Machine-learning estimates, not calculations

[estimated r²SCAN+rVV10] holmium(10-10)/YZn(110) interface: work of separation = 2.2 J/m²